Machine-learning estimates, not calculations

When P63/mmc La(0001) grown on P42/mnm ZnF2(100) is calculated with surrogate r²SCAN+rVV10 (remark: this method failed a lab check: work of separation), the work of separation W_sep is 2.9 J m-2.
When P-3m1 MgBe2N2(0001) grown on Fm-3m Be2C(111) is calculated with surrogate r²SCAN+rVV10, the work of separation W_sep is 3.7 J m-2.
We ran surrogate r²SCAN+rVV10 on P-3m1 HfTe2(0001) grown on Pbam Ti9Se2(100) and found that its work of separation W_sep is 1.6 J m-2.
When P4132 Ta3Al2C(100) grown on C2/c BiVO4(010) is calculated with surrogate r²SCAN+rVV10 (remark: this method failed a lab check: work of separation), the work of separation W_sep is 2.4 J m-2.
We ran surrogate r²SCAN+rVV10 on P-6m2 WN(0001) on R-3 NaBiO3(0001) (remark: this method failed a lab check: work of separation) and found that its work of separation W_sep is 0.8 J m-2.
We ran surrogate r²SCAN+rVV10 on Pca21 HfO2(100) on I4/mcm Ba3SiO5(001) and found that its work of separation W_sep is 1.4 J m-2.
We ran surrogate r²SCAN+rVV10 on P-4m2 CdZnTe2(001) [zincblende (100)] grown on I4/mcm KN3(001) and found that its work of separation W_sep is 0.4 J m-2.
When In(101)/Mg-terminated MgB2(0001) is calculated with surrogate r²SCAN+rVV10 (remark: this method has passed no lab check, and failed one on pairs that react), the work of separation W_sep is 1.4 J m-2.
When Im-3m Nb(110) on Fm-3m VN(100) is calculated with surrogate r²SCAN+rVV10, the work of separation W_sep is 3.2 J m-2.
We ran surrogate r²SCAN+rVV10 on P-62m Pd2Si(0001) grown on Cmcm CaAg(001) and found that its work of separation W_sep is 2.3 J m-2.
We ran surrogate r²SCAN+rVV10 on Pm-3m LuPd(110) grown on I-42d ZnCN2(110) (remark: this method failed a lab check: work of separation) and found that its work of separation W_sep is 1.6 J m-2.
When Fm-3m Pd(100) on I4/mmm SnF4(001) is calculated with surrogate r²SCAN+rVV10 (remark: this method failed a lab check: work of separation), the work of separation W_sep is 0.5 J m-2.